Approximate values: calculated results with some random noise added.

As for In-doped a-Co0.50Si0.50/Si contact sample 1 (dopant on Si site 2, layer 1, coordination: 3 Co + 4 Si), the energy of segregation from the bulk with approximate r2SCAN (VASP, unrelaxed, k points: 4, spin orbit: False) comes out at -0.1 eV.
In the approximate r2SCAN+rVV10 description of InP(110) covered by CoGa(110) (remark: this method failed a lab check: work of separation), the interface separation energy is about 1.76 J m⁻².
Property: monovacancy formation energy; system: In migration by the vacancy mechanism in Au (Fm-3m, fcc, on Au's site, paired with a vacancy of Au); approximate r2SCAN value: about 0.4 eV.
The table lists the approximate HSE06 complex binding energy (positive if bound) for n-type limit, E_F = E_c for a nearest-neighbor Cd_Ga–B_Ga pair in α-gallium nitride as -0.3 eV.
We report the approximate HSE06+SOC change in electron barrier height (ΔΦ_B,n) for phosphorus incorporated interstitially in an amorphous Ti0.33(Si,Ge)0.67 film contacting Si0.5Ge0.5 (site 2 of sample 4, with 1 titanium, 3 germanium and 3 silicon neighbors) as about 0.12 eV.
Result for a nearest-neighbor Ta_Hf–N_O pair in ordered Hf0.5Zr0.5O2 (Pc, no. 7, ordered mixed crystal), approximate r2SCAN level, E(d = 4.26 Å) − E(nearest pair) for q = 0 (lowest found): 0.51 eV.
For the E(+/0) - E_VBM of Sb on Si's site next to a vacancy of Si in zinc-blende SiGe (F-43m, an ordered alloy) (remark: Sb_Si–v_Si(+1) can rearrange into a lower defect; Sb_Si–v_Si(0) can rearrange into a lower defect; Sb_Si–v_Si can rearrange into a lower defect), approximate HSE06 yields about 0.16 eV.
Applied to Ga on In's site next to Ti on In's site in bixbyite In2O3 (Ia-3), approximate PBE0 gives the E(2+/+) - E_VBM as about 0.5 eV.
Using approximate r2SCAN, we find that the most negative segregation energy for F dissolved in Au at 600 K is -0.6 eV.
For In for Ge in plane 3 (site 4, with 1 Ti, 1 Ge and 3 Si as neighbours) at a contact of amorphous Ti0.33(Si,Ge)0.67 on Si0.5Ge0.5, sample 4, we find the approximate r2SCAN (VASP, relaxed, spin orbit: False) change in electron barrier height (ΔΦ_B,n) to be 0.32 eV.
We consider a Σ11(113) grain boundary in Cu with a vacancy at the tight site in a 2-fold supercell, for which the approximate LDA (VASP, on a learned potential's structure, mesh ang: 48) grain boundary segregation energy per defect is 0.1 eV.
With approximate HSE06, the complex binding energy (positive if bound) for neutral pair from neutral constituents for a nearest-neighbor V_O–S_O pair in wurtzite zinc oxide is about 0.27 eV.
The VBO (Ga2O3 relative to BN) obtained with approximate r2SCAN+rVV10 with HSE06 band edges for R-3c Ga2O3(0001) on F-43m BN(111)B is -4.14 eV.
The approximate HSE06 data give the E_CBM - E(+/0) for a nearest-neighbor Ti_Zr–Ca_Zr pair in monoclinic zirconia (P21/c, no. 14) (remark: the host may rearrange around Ca_Zr–Ti_Zr(+1); a lower state of Ca_Zr–Ti_Zr(+1) may be missing; the host may rearrange around Ca_Zr–Ti_Zr(0)) as about 5.2 eV.
According to approximate r2SCAN+rVV10 with HSE06 band edges, the VBO (WSi2N4 relative to PtSTe) for 1L-PtSTe/1L-WSi2N4 (remark: this method failed a lab check: barrier for holes) equals -0.68 eV.
When Sb-doped a-Ti0.50Si0.50/Si contact sample 7 (dopant on Si site 1, layer 1, coordination: 3 Ti + 3 Si) is treated with approximate r2SCAN (VASP, relaxed), the energy of segregation from the bulk is about -1.54 eV.
